According to ML-r2SCAN meta-GGA, Ba6ThO8 in Fm-3m, cubic has a G of 36.8 GPa.
At the ML-r2SCAN meta-GGA level, HfPt3C4 in Pm-3m, cubic shows an electron-phonon resistivity at 300 K of 30.1 μΩ-cm.
At the ML-r²SCAN+rVV10 with HSE06 band edges level, R-3m NaScO2(0001) on Fm-3m SrO(100) shows a ΔE_v (NaScO2 relative to SrO) of 0.11 eV.
According to ML-r2SCAN meta-GGA, BeMnCr4Se8 in F-43m (remark: without LO-TO splitting) has a top zone-centre optical mode of 369 cm^-1.
According to an ML model of a dielectric-dependent hybrid + spin-orbit coupling, the CaSnO3–YInO3 heterointerface, pseudomorphic on SrTiO3(001) (remark: this method failed a lab check) has a ΔE_v (CaSnO3 relative to YInO3) of -1.04 eV.
According to ML-r²SCAN+rVV10 with HSE06 band edges, triclinic Te3SeO8(001) covered by hexagonal Pd2Si(0001) (remark: this method failed a lab check) has an electron Schottky barrier of 1.14 eV.
According to ML-r²SCAN+rVV10, Hg2Zn2Te3S in Pmm2 has a G of 18.6 GPa.
According to ML-r²SCAN with HSE06 band edges, the point defect Mn(Ga) in AgGa3As2Se2 in P-4m2, tetragonal (remark: further charges may be stable) has an acceptor level (0/-1) above E_v of 0.25 eV.
According to ML-r2SCAN meta-GGA, a neutral Te vacancy in K6CdTe4 in P63mc (Te-rich) has a formation energy of 3.34 eV.
At the ML-r2SCAN meta-GGA level, La4TeS2 (10-11) in R-3m, rhombohedral shows a vacuum work function of 2.78 eV.
According to ML-r2SCAN meta-GGA, BaSrPb2O6 (100) in Pmc21, orthorhombic has an IP of 4.96 eV.
According to ML-r2SCAN meta-GGA, LuZn2Ge in P4/mmm has a Drude plasma energy ħΩ_p of 6.34 eV.
At the ML-r2SCAN meta-GGA level, silicon aluminum oxynitride glass (Si0.53Al0.47O1.561N0.136) (remark: a learned potential made the glass) shows a formation energy per atom (ΔE_f) of -2.81 eV atom⁻¹.
According to ML-r2SCAN meta-GGA, rubidium molybdate (Rb2MoO4) in Fddd, orthorhombic has an ε(0) of 6.15.
At the ML-r2SCAN meta-GGA level, RaZnF4 in Cmc21, orthorhombic shows an electron band mass of 0.47 m0.
According to ML-r²SCAN+rVV10, the (001) face of tristrontium aluminate (Sr3Al2O6) in I4/mmm, tetragonal has an IP of 3.71 eV.
According to ML-DD-RSH-CAM, the point defect H(i) in lutetium niobate (LuNbO4) in C2/c, monoclinic (remark: further charges may be stable) has an acceptor level (0/-1) above E_v of 5.10 eV.
At the ML-r2SCAN meta-GGA level, a Lu3Sn electrode on a-HfO2 (remark: a learned potential made the glass; this method failed a lab check) shows a Φ_m,eff of 3.29 eV.
According to ML-r²SCAN+rVV10 with HSE06 band edges, single-layer phosphorene contacted by ZrSiSe (remark: this method failed a lab check) has an electron Schottky barrier of 0.95 eV.
At the ML-r2SCAN meta-GGA level, Sc2Ti2MoN5 in R-3m, rhombohedral shows a B_0 of 270 GPa.
According to ML-r2SCAN meta-GGA, the point defect V(In)⁰ in ordered In0.25Al0.75As in C2/m, monoclinic (In-rich) has a formation energy of 3.81 eV.
According to ML-r2SCAN meta-GGA, Sr5Co16Si8 in Cmmm, orthorhombic has a G of 51 GPa.
According to ML-r²SCAN+rVV10, the hexagonal K3P(0001)/trigonal AlPO4(0001) interface (remark: this method failed a lab check) has a separation work of 1.91 J m-2.
According to ML-r2SCAN meta-GGA, Ir in Al at 750 K has a GB segregation free energy of -0.62 eV.